Neural-network predictions for materials that may not exist

With an ML model of a dielectric-dependent hybrid+SOC, we obtain for an AgNbO3/BaxPb1−xSnO3 (x = 0.5) heterostructure, strained to LaScO3 (001) (remark: this method failed a lab check) a VBO (AgNbO3 − Ba0.5Pb0.5SnO3) of 0.73 eV. Calculations on a β-(AlxGa1−x)2O3 (x = 0.125)/β-Al0.75In0.5Ga0.75O3 heterostructure, strained to β-Al0.25In0.25Ga1.5O3 (001) with an ML model of a dielectric-dependent hybrid+SOC (remark: this method failed a lab check) yield a VBO (β-Al0.25Ga1.75O3 − β-Al0.75In0.5Ga0.75O3) of -0.05 eV. With an ML model of a dielectric-dependent hybrid+SOC, we obtain for a SrTiO3/CaxPb1−xSnO3 (x = 0.5) heterostructure, strained to LaInO3 (001) (remark: this method failed a lab check) a VBO (SrTiO3 − Ca0.5Pb0.5SnO3) of -0.15 eV. With an ML model of a dielectric-dependent hybrid+SOC, we obtain for La0.5Bi0.5Al0.25Sc0.75O3/KNbO3 on SrZr0.25Ti0.75O3(001) (remark: this method failed a lab check) a VBO (La0.5Bi0.5Al0.25Sc0.75O3 − KNbO3) of 0.85 eV. With an ML model of a dielectric-dependent hybrid+SOC, we obtain for a β-(AlxGa1−x)2O3 (x = 0.625)/β-(AlxGa1−x)2O3 (x = 0.375) heterostructure, strained to β-AlGaO3 (−201) (remark: this method failed a lab check) a VBO (β-Al1.25Ga0.75O3 − β-Al0.75Ga1.25O3) of -0.18 eV. With an ML model of a dielectric-dependent hybrid+SOC, we obtain for a Sr0.5Ca0.5Zr0.75Hf0.25O3/KTaxSb1−xO3 (x = 0.5) heterostructure, strained to SrTiO3 (001) (remark: this method failed a lab check) a VBO (Sr0.5Ca0.5Zr0.75Hf0.25O3 − KTa0.5Sb0.5O3) of 0.30 eV. With an ML model of a dielectric-dependent hybrid+SOC, we obtain for a PbTiO3/SrxPb1−xTiO3 (x = 0.5) heterostructure, strained to CaSnO3 (001) (remark: this method failed a lab check) a VBO (PbTiO3 − Sr0.5Pb0.5TiO3) of 0.06 eV. Calculations on KNbO3/LaAl0.5In0.5O3 on BaSn0.5Ti0.5O3(001) with an ML model of a dielectric-dependent hybrid+SOC (remark: this method failed a lab check) yield a VBO (KNbO3 − LaAl0.5In0.5O3) of 0.30 eV. With an ML model of a dielectric-dependent hybrid+SOC, we obtain for a CaSnO3/SrxCa1−xZrO3 (x = 0.5) heterostructure, strained to LaAl0.75Sc0.25O3 (001) (remark: this method failed a lab check) a VBO (CaSnO3 − Sr0.5Ca0.5ZrO3) of -0.38 eV. Calculations on a SrSnxGe1−xO3 (x = 0.75)/LaScO3 heterostructure, strained to KNbO3 (001) with an ML model of a dielectric-dependent hybrid+SOC (remark: this method failed a lab check) yield a VBO (SrSn0.75Ge0.25O3 − LaScO3) of -0.56 eV. Calculations on a KTaxNb1−xO3 (x = 0.5)/SrSnxTi1−xO3 (x = 0.75) heterostructure, strained to SrTiO3 (001) with an ML model of a dielectric-dependent hybrid+SOC (remark: this method failed a lab check) yield a VBO (KTa0.5Nb0.5O3 − SrSn0.75Ti0.25O3) of 0.30 eV. With an ML model of a dielectric-dependent hybrid+SOC, we obtain for a NaxAg1−xNbO3 (x = 0.5)/YScO3 heterostructure, strained to KTa0.5Nb0.5O3 (001) (remark: this method failed a lab check) a VBO (Na0.5Ag0.5NbO3 − YScO3) of 0.63 eV.